| formula | space group | method | hole mass [m_e] |
|---|---|---|---|
| NbKFr₂Br₆ | Pbcm | ML-r2SCAN+U+rVV10 | 8 |
| NaGaCl4 | P212121 | ML-r2SCAN+rVV10 | 7 |
| MgSrBaAs₂ | Cmc2₁ | ML-r2SCAN+rVV10 | 0.6 |
| Bi₂Y₄S₉ | P-3c1 | ML-r2SCAN+rVV10 | 1.1 |
| Cs₂P₂O₆ | Immm | ML-r2SCAN+rVV10 | 6 |
| C₆H₂₂N₂O₆P₂ | P2₁/c | ML-r2SCAN+rVV10 | 15 |
| AlGaTeSe | P3m1 | ML-r2SCAN+rVV10 | 0.4 |
| ReIn₂F₆ | P-3m1 | ML-r2SCAN+rVV10 | 5 |
| BaLaMgNbO6 | F-43m | ML-DFT (r2SCAN) | 2.0 |
| Be₄Na₁₀Si₄O₁₇ | P-43m | ML-DFT (r2SCAN) | 9 |
| DyCsO₂ | R-3m | ML-DFT (r2SCAN) | 2.0 |
| B₁₁H₁₃FO₄ | C2 | ML-r2SCAN+rVV10 | 10 |